Machine-learning estimates, not calculations

MnPd (001) [P4/mmm] on a Fe2B (101) [I4/mcm] substrate was studied in ML-r2SCAN+rVV10, where its work of separation equals 3.8 J/m².

Within ML-r2SCAN+rVV10, TaNi3 (001) [Pmmn] on an InTe (111) [Fm-3m] substrate is found to have a work of separation of 2.3 J/m².

Within ML-r2SCAN+rVV10, Rh (100) [Fm-3m] on a CuAlSe2 (110) [I-42d] substrate (remark: this method failed a lab check: work of separation) is found to have a work of separation of 2.5 J/m².

Within ML-r2SCAN+rVV10, CuPd(110) on MoB2(01−12) (rhombohedral MoB2 structure) (remark: this method has passed no lab check, and failed one on pairs that react) is found to have a work of separation of 3.5 J/m².

Within ML-r2SCAN+rVV10, ZrPtGe (001) [Pnma] on a Li (100) [Im-3m] substrate is found to have a work of separation of 2.4 J/m².

Within ML-r2SCAN+rVV10, RuB2 (001) [Pmmn] on a VB2 (10-12) [P6/mmm] substrate is found to have a work of separation of 4.2 J/m².

Within ML-r2SCAN+rVV10, NdSe (100) [Fm-3m] on an Y5Si3 (10-10) [P6_3/mcm] substrate is found to have a work of separation of 1.6 J/m².

AlP (110) [F-43m] on a Na2O (110) [Fm-3m] substrate was studied in ML-r2SCAN+rVV10, where its work of separation equals 2.1 J/m².

Within ML-r2SCAN+rVV10, Yb (111) [Fm-3m] on a Co2MnGa (110) [Fm-3m] substrate is found to have a work of separation of 2.7 J/m².

Within ML-r2SCAN+rVV10, R-3m Bi2GeTe4(0001) on Fm-3m PbSe(100) is found to have a work of separation of 0.3 J/m².

P6/mmm YB2(11-20) on Fm-3m CaS(100) was studied in ML-r2SCAN+rVV10 (remark: this method failed a lab check: work of separation), where its work of separation equals 0.8 J/m².

Within ML-r2SCAN+rVV10, F-43m TaRuSb(110) on P21/c As2Se3(010) is found to have a work of separation of 1.4 J/m².